# A fitted model's guesses for known or invented materials (not first-principles results)

[ML-HSE06] Mg14MnVO16 in P4/mmm: electronic dielectric constant = 3.2